# Output of a DFT surrogate

Te-Ge-Se-Ga glass (19 at.% Ge, 14 at.% Se and 8 at.% Ga, balance Te) by ML-r2SCAN+D3 (remark: a learned potential made the glass) → predicted E_g (without band tails) 1.02 eV
Se-Ge-Si-Ga glass (15 at.% Ge, 14 at.% Si and 13 at.% Ga, balance Se) by ML-r2SCAN+D3 (remark: a learned potential made the glass) → predicted E_g (without band tails) 1.94 eV
S-Ge-Si glass (19 at.% Ge and 14 at.% Si, balance S) by ML-r2SCAN+D3 (remark: a learned potential made the glass) → predicted E_g (without band tails) 2.52 eV
(Ti₀.₅₄Si₀.₄₆)O₂ glass by ML-HSE06 hybrid DFT (remark: a learned potential made the glass) → predicted gap with tail states 4.35 eV
Se-As-Sb glass (30 at.% As and 14 at.% Sb, balance Se) by ML-r2SCAN+D3 (remark: a learned potential made the glass) → predicted E_g (without band tails) 1.60 eV
S-As-Te glass (42 at.% As and 14 at.% Te, balance S) by ML-r2SCAN+D3 (remark: a learned potential made the glass) → predicted E_g (without band tails) 1.62 eV
silicon tantalum oxide glass (Si₀.₅₇Ta₀.₄₃O₂.₂₁₅) by ML-r2SCAN meta-GGA (remark: a learned potential made the glass) → predicted gap with tail states 4.04 eV
amorphous Ge8Ga12Te80 by ML-HSE06 hybrid DFT (remark: a learned potential made the glass) → predicted E_g (without band tails) 1.24 eV
Se-As-Al-Ge glass (39 at.% As, 11 at.% Al and 7 at.% Ge, balance Se) by ML-HSE06 hybrid DFT (remark: a learned potential made the glass) → predicted E_g (without band tails) 2.09 eV
silicon magnesium tantalum aluminum oxide glass (Si₀.₃₂Mg₀.₂₉Ta₀.₃Al₀.₀₉O₁.₈₁₅) by ML-HSE06 hybrid DFT (remark: a learned potential made the glass) → predicted gap with tail states 5.11 eV
titanium yttrium silicon oxide glass (Ti₀.₅₁Y₀.₂₇Si₀.₂₂O₁.₈₆₅) by ML-r2SCAN meta-GGA (remark: a learned potential made the glass) → predicted gap with tail states 3.16 eV
Te-Al-Ge glass (15 at.% Al and 5 at.% Ge, balance Te) by ML-r2SCAN+D3 (remark: a learned potential made the glass) → predicted E_g (without band tails) 0.98 eV
amorphous Si65La26Mg9 oxynitride with 34% N by ML-HSE06 hybrid DFT (remark: a learned potential made the glass) → predicted gap with tail states 4.35 eV
Te-Ge-Si-Se-Sb glass (14 at.% Ge, 12 at.% Si, 12 at.% Se and 9 at.% Sb, balance Te) by ML-r2SCAN+D3 (remark: a learned potential made the glass) → predicted E_g (without band tails) 1.17 eV
amorphous Si70Al30 oxynitride with 37% N by ML-r2SCAN meta-GGA (remark: a learned potential made the glass) → predicted gap with tail states 3.67 eV
Te-Ge-Si glass (24 at.% Ge and 3 at.% Si, balance Te) by ML-HSE06 hybrid DFT (remark: a learned potential made the glass) → predicted E_g (without band tails) 1.27 eV